Estimated by a model fitted to DFT

Within estimated r2SCAN+rVV10, monoclinic ScTaO$_{4}$(010) with a W(100) [Pm$\bar{3}$n] overlayer (remark: this method failed a lab check: work of separation) is found to have a W$_{sep}$ of 2.2 J m⁻².